formula & method & remark & formation energy per atom (ΔEf) [eV atom⁻¹] \\
\hline
a-SbTe (atomic ratio Sb:Te = 12:88) & ML-r2SCAN+D3 & a learned potential made the glass & 0.08 \\
a-AsS (atomic ratio As:S = 19:81) & ML-r2SCAN+D3 & a learned potential made the glass & 0.02 \\
a-Y–Si–Al–O–N (18 at.% Y, 14.4 at.% Si, 7.6 at.% Al, 44.9 at.% O and 15 at.% N) & ML-r2SCAN meta-GGA & a learned potential made the glass & -2.86 \\
a-Si–Mg–O–N (21.5 at.% Si, 19.8 at.% Mg, 50.5 at.% O and 8.2 at.% N) & ML-r2SCAN meta-GGA & a learned potential made the glass & -2.64 \\
a-Mg22Si18.7O59.3 & ML-r2SCAN meta-GGA & a learned potential made the glass & -2.93 \\
amorphous Ba51Mg28Ta21 oxide & ML-r2SCAN meta-GGA & a learned potential made the glass & -2.95 \\
a-AsSbTeSe (atomic ratio As:Sb:Te:Se = 15:22:40:23) & ML-r2SCAN+D3 & a learned potential made the glass & -0.01 \\
a-GaGeSiTeSe (atomic ratio Ga:Ge:Si:Te:Se = 16:16:9:51:8) & ML-r2SCAN+D3 & a learned potential made the glass & -0.12 \\
a-La–Te–O–N (24.9 at.% La, 14.6 at.% Te, 48.4 at.% O and 12.1 at.% N) & ML-r2SCAN meta-GGA & a learned potential made the glass & -2.36 \\
a-Te–La–O–N (29.3 at.% Te, 7.8 at.% La, 47.8 at.% O and 15.1 at.% N) & ML-r2SCAN meta-GGA & a learned potential made the glass & -1.55 \\
amorphous Ge38Ga11Sb9S42 & ML-r2SCAN+D3 & a learned potential made the glass & -0.21 \\
amorphous As8Sb7Te85 & ML-r2SCAN+D3 & a learned potential made the glass & 0.10 \\
a-Si–Ti–La–O–N (21.5 at.% Si, 8.3 at.% Ti, 4.9 at.% La, 62 at.% O and 3.3 at.% N) & ML-r2SCAN meta-GGA & a learned potential made the glass & -2.97 \\
amorphous Sb50Mg50 oxide & ML-r2SCAN meta-GGA & a learned potential made the glass & -2.30 \\
a-Si19.9Sc10.5Mg6Sr1.1O62.5 & ML-r2SCAN meta-GGA & a learned potential made the glass & -3.15 \\
a-Sr–Si–Sc–Mg–O–N (22.6 at.% Sr, 11.1 at.% Si, 7.5 at.% Sc, 3.1 at.% Mg, 48.4 at.% O and 7.2 at.% N) & ML-r2SCAN meta-GGA & a learned potential made the glass & -2.93 \\
a-GaSiTeSe (atomic ratio Ga:Si:Te:Se = 11:6:71:12) & ML-r2SCAN+D3 & a learned potential made the glass & -0.06 \\
a-SbSeS (atomic ratio Sb:Se:S = 18:52:30) & ML-r2SCAN+D3 & a learned potential made the glass & 0.01 \\
a-Al19.5Si12.7Y5.2O62.5 & ML-r2SCAN meta-GGA & a learned potential made the glass & -3.15 \\
a-Al–Si–O–N (30.9 at.% Al, 10.9 at.% Si, 38.4 at.% O and 19.8 at.% N) & ML-r2SCAN meta-GGA & a learned potential made the glass & -2.37 \\
amorphous As31Sb28S41 & ML-r2SCAN+D3 & a learned potential made the glass & -0.06 \\
amorphous Si68Sr32 oxynitride with 12% N & ML-r2SCAN meta-GGA & a learned potential made the glass & -2.81 \\
a-AsSbSeS (atomic ratio As:Sb:Se:S = 16:15:18:51) & ML-r2SCAN+D3 & a learned potential made the glass & -0.06 \\
a-SiAsSe (atomic ratio Si:As:Se = 11:11:78) & ML-r2SCAN+D3 & a learned potential made the glass & -0.10 \\